Machine-learning estimates, not calculations

We ran ML-predicted r²SCAN+rVV10 on tetragonal NbIr (100)/hexagonal Ti (0001) and found that its work of separation (WoS) is 5.7 J/m².
We ran ML-predicted r²SCAN+rVV10 on cubic Pt (110)/cubic Ba<sub>2</sub>MgWO<sub>6</sub> (100) (remark: this method failed a lab check: work of separation) and found that its work of separation (WoS) is 1.83 J/m².
We ran ML-predicted r²SCAN+rVV10 on hexagonal AlN (11-20)/monoclinic GdTaO<sub>4</sub> (001) and found that its work of separation (WoS) is 3.01 J/m².
We ran ML-predicted r²SCAN+rVV10 on cubic Cu (110)/cubic LiGa (111) and found that its work of separation (WoS) is 1.94 J/m².
We ran ML-predicted r²SCAN+rVV10 on cubic RuAl (100)/hexagonal AlTi<sub>4</sub>N<sub>3</sub> (0001) and found that its work of separation (WoS) is 6.07 J/m².
When hexagonal Pd<sub>2</sub>Si (0001)/rhombohedral Th<sub>3</sub>N<sub>4</sub> (0001) is calculated with ML-predicted r²SCAN+rVV10 (remark: this method failed a lab check: work of separation), the work of separation (WoS) is 2.11 J/m².
When P4/mmm TiAlN2(001) [rock salt (100)] on Fm-3m Al(111) is calculated with ML-predicted r²SCAN+rVV10, the work of separation (WoS) is 1.79 J/m².
We ran ML-predicted r²SCAN+rVV10 on hexagonal NbGe<sub>2</sub> (0001)/rhombohedral Cs<sub>2</sub>O (0001) (remark: this method failed a lab check: work of separation) and found that its work of separation (WoS) is 0.48 J/m².
We ran ML-predicted r²SCAN+rVV10 on orthorhombic Pt<sub>3</sub>Ge<sub>2</sub> (100)/cubic GaP (111)B (remark: this method failed a lab check: work of separation) and found that its work of separation (WoS) is 2.26 J/m².
We ran ML-predicted r²SCAN+rVV10 on Sr(001) on TaN-ended TaN(10−11) (tungsten carbide structure) (remark: this method has passed no lab check, and failed one on pairs that react) and found that its interfacial cleavage energy is 1.96 J/m².
We ran ML-predicted r²SCAN+rVV10 on cubic CoSi<sub>2</sub> (110)/orthorhombic Ni<sub>2</sub>Ge (100) and found that its work of separation (WoS) is 2.96 J/m².
When Sc<sub>2</sub>Si<sub>2</sub>O<sub>7</sub> (110) (thortveitite structure) with an Ag (001) overlayer is calculated with ML-predicted r²SCAN+rVV10 (remark: this method failed a lab check: a work of adhesion's change between two substrates), the interfacial cleavage energy is 0.58 J/m².
We ran ML-predicted r²SCAN+rVV10 on Fd-3m Bi2Ru2O7(110) on Cmcm Fe3Al2Si4(010) and found that its work of separation (WoS) is 3.93 J/m².
We ran ML-predicted r²SCAN+rVV10 on cubic ScRh<sub>3</sub> (111)/tetragonal CoSn<sub>2</sub> (100) and found that its work of separation (WoS) is 2.66 J/m².
When P63/mmc Dy(10-11) on Pm-3m LuPd(110) is calculated with ML-predicted r²SCAN+rVV10, the work of separation (WoS) is 2.2 J/m².
When cubic Th (100)/cubic Nb<sub>3</sub>Au (110) is calculated with ML-predicted r²SCAN+rVV10, the work of separation (WoS) is 3.34 J/m².
We ran ML-predicted r²SCAN+rVV10 on hexagonal VP (10-10)/cubic YPt<sub>3</sub> (110) and found that its work of separation (WoS) is 3.57 J/m².
When hexagonal TiB<sub>2</sub> (10-11)/hexagonal InGaO<sub>3</sub> (0001) is calculated with ML-predicted r²SCAN+rVV10 (remark: this method failed a lab check: work of separation), the work of separation (WoS) is 2.06 J/m².
We ran ML-predicted r²SCAN+rVV10 on P-3m1 Ni2In3(0001) on Cmcm CrB(010) and found that its work of separation (WoS) is 2.89 J/m².
We ran ML-predicted r²SCAN+rVV10 on P63/m Nb3S4(11-20) on P-3m1 ZrSe2(0001) (remark: this method failed a lab check: work of separation) and found that its work of separation (WoS) is 0.32 J/m².
We ran ML-predicted r²SCAN+rVV10 on cubic Rb<sub>2</sub>TeCl<sub>6</sub> (110)/cubic GeTe (110) and found that its work of separation (WoS) is 0.31 J/m².
When hexagonal Ru<sub>7</sub>B<sub>3</sub> (11-20)/cubic ZrW<sub>2</sub> (110) is calculated with ML-predicted r²SCAN+rVV10, the work of separation (WoS) is 6.37 J/m².
We ran ML-predicted r²SCAN+rVV10 on Cmcm TiSi2(010) on Fm-3m Rh(100) and found that its work of separation (WoS) is 5.58 J/m².
We ran ML-predicted r²SCAN+rVV10 on Pm-3m LaCd(100) on Fdd2 Ba3P4(010) (remark: this method failed a lab check: work of separation) and found that its work of separation (WoS) is 1.27 J/m².